Estimated by a model fitted to DFT

compound & functional & remark & ideal work of separation (W_sep) [J/m2] \\
\hline
orthorhombic CrB(010)/rock-salt NiO(100) interface & ML-predicted r2SCAN+rVV10 & this method failed a lab check: work of separation & 3.57 \\